Estimated by a model fitted to DFT

ML-estimated r2SCAN+rVV10 run on film of NaCl-type thorium monophosphide (100) on orthorhombic Pt2Ge3 (100) finished: ideal work of separation (W_sep) = 2.13 J m-2